Surrogate-model predictions

[estimated DFT-HSE06] AlN, In_Al–Ga_Al center: binding energy Eb (energy released on pairing) for neutral pair from neutral constituents = -0.01 eV
[ML-DFT-HSE06] monoclinic HfO2 (space group P21/c), Re on Hf's site next to Sr on Hf's site (remark: shallow levels aren't counted): Ec − ε(+1/+3) = 5.21 eV
[ML-DFT-HSE06] CdTe (space group F-43m), Re migration by the vacancy mechanism, zinc-blende, on Cd's site, paired with a vacancy of Cd, charge +3: migration barrier = 1.95 eV
[estimated DFT-HSE06] 2H-WSe2 (space group P6_3/mmc), Ti_W–K_W center (remark: shallow levels aren't counted): ε(-3/-2) − Ev = 1.2 eV